Estimates, from a fitted model

For each compound: ML-estimated energy gap [eV]; ML-estimated melting point T_m [K]; ML-estimated Debye temperature [K]; ML-estimated formation enthalpy [eV/at.]
Cu1.92O0.78S0.18N0.12 is 1.99 1233 249 -0.41
Al₀.₉Ga₀.₁As₀.₄₆Sb₀.₅₄ is 1.55 1349 325 -0.39
VSe₁.₅Pd₀.₅ is 0.37 1343 240 -0.76
CuSiAsSe is 1.74 1181 285 -0.27
cadmium calcium oxide Cd₀.₇₃Ca₀.₂₇O is 2.86 1821 391 -1.9
ScCuGe₂Se₆ is 1.33 1058 214 -0.72
Cd2FeSbS5 is 1.37 1103 230 -0.55
aluminum gallium antimonide AlGa₂Sb₃ is 1.06 997 279 -0.25